Properties predicted by machine learning (not first-principles results).

compound  symmetry  theory  effective mass (holes) [m_e]
rhombohedral PbTl$_3$Cs$_3$O$_8$  R-3m  ML-r2SCAN  2.46